Output of a DFT surrogate

ML-HSE06 run on Mg₃Co₃(PO₄)₄ (P1) finished: clamped-ion dielectric permittivity ε(∞) = 2.72
ML-r2SCAN run on Gd₃GaO₆ (R3̄), neutral O vacancy, under oxygen-rich conditions finished: ΔEf = 5.93 eV
ML-r2SCAN run on La3S2Cl (P-3m1) finished: electrical resistivity at 300 K = 36.8 μΩ·cm
ML-r²SCAN with HSE06 band edges run on film of TaPd₃ on Si (100), with segregated Ca (remark: this method failed a lab check) finished: barrier height ΦBn = 0.45 eV
ML-G0W0 with spin-orbit coupling run on KNaZnP₂O₇ (Cm) finished: estimated Eg = 7.96 eV
ML-r2SCAN run on CaAg8Bi7F31 (Pc) finished: ΔHf = -2.21 eV atom⁻¹
ML-r²SCAN+rVV10 run on R32 Ni₃S₂ (011̄2)/I4₁/amd TaBO₄ (110) junction (remark: this method failed a lab check) finished: ideal work of separation (W_sep) = 0.80 J m-2
ML-r²SCAN+rVV10 run on a-Al–Ba–Mg–O–N (25.3 at.% Al, 9.8 at.% Ba, 9.3 at.% Mg, 52.8 at.% O and 2.8 at.% N) (remark: a learned potential made the glass) finished: energy of formation ΔEf = -3.07 eV atom⁻¹
ML-r²SCAN+rVV10 with HSE06 band edges run on Fd3̄m C (111) with a P6₃/mmc AuSn (101̄1) overlayer (remark: this method failed a lab check) finished: barrier height ΦBn = 4.18 eV
ML-r2SCAN run on Rb₂AuSn (I4̄c2) finished: electron band mass = 0.56 m_e
ML-r2SCAN run on amorphous Zn50Si26S24 oxide (remark: a learned potential made the glass) finished: zero-frequency dielectric constant = 7.43
ML-r²SCAN+rVV10 run on InTaO₄ (indium tantalate) (I4̄), (114) facet finished: ionization potential = 7.74 eV
ML-r2SCAN run on Ge₃ZrO₈ (P1̄), (Ge_Zr + Zr_Ge) defect complex, charge: 0 finished: formation energy of a pair of neighbouring anti-site defects = 1.14 eV
ML-r2SCAN run on Ca2BiTaO6 (C2/m) finished: electron band mass = 0.69 m_e
ML-r²SCAN+U run on BaZnWF7 (P21/c), (100) surface finished: ionization potential = 5.29 eV
ML-r2SCAN run on Cu2Cr3SbS8 (R-3m), neutral S vacancy, S-rich finished: ΔEf = 2.01 eV
ML-r2SCAN run on Ca₅PtGe₂ (I4/mcm) finished: elastic shear modulus = 22.8 GPa
ML-r²SCAN with HSE06 band edges run on film of Zr₅Si₃ on diamond (100) (remark: this method failed a lab check) finished: barrier height ΦBn = 3.98 eV
ML-r²SCAN+rVV10 run on a-Ta₁₁.₃Zr₁₁.₃Hf₅Ti₃.₈O₆₈.₆ (remark: a learned potential made the glass) finished: energy of formation ΔEf = -3.39 eV atom⁻¹
ML-HSE06+D3 run on La₄Y₃S₈ (C2/m) finished: estimated Eg = 0.00 eV
ML-r²SCAN+rVV10 run on InMo6S8 (P-1), (11-2) surface finished: workfunction = 5.23 eV
ML-HSE06 run on CsMoSnP3 (P3m1) finished: estimated Eg = 0.28 eV
ML-r2SCAN run on film of TiIr₃ on ZnO (0001) finished: interface energy = 0.00 J m-2
ML-r2SCAN run on HfInCu2Ni3Pt (C2/m) finished: plasma frequency ωp = 4.05 eV
ML-r2SCAN run on Ca₂B₂O₅ (calcium pyroborate) (P2₁/c), evaluated at temperature T = 300 K finished: isotopically pure lattice thermal conductivity = 3.9 W m⁻¹ K⁻¹
ML-r²SCAN+U run on LaScF₆ (Immm) finished: effective mass of a hole (m*h) = 4.6 m_e
ML-r²SCAN with hybrid band edges run on a-Si₀.₆Al₀.₄O₁.₈/Ga₂AsP interface (remark: a learned potential made the glass; this method failed a lab check) finished: conduction band offset (CBO, the insulator relative to the semiconductor) = 3.15 eV
an ML model of the study of adsorption in HSE06 (starting from r²SCAN's structures) run on Mn₃Fe₈Rh₅ (111) (Pm3̄m) finished: oxygen adsorption energy calculated with the HSE06 hybrid functional = -0.88 eV
ML-r2SCAN run on Mg3Rh2Zn (Cmmm) finished: plasma frequency ωp = 4.92 eV
ML-DD-r²SCANH with spin-orbit coupling run on SrAlH4I (C2/m) finished: estimated Eg = 5.46 eV
ML-r2SCAN run on Er₃NiPd (R3), neutral Pd vacancy, under palladium-rich conditions finished: ΔEf = 2.34 eV
ML-RPBE run on Zr₄Fe₅Si₁₆Ru₁₅ (11̄1) (P1) finished: E_ads(N) from RPBE = -0.76 eV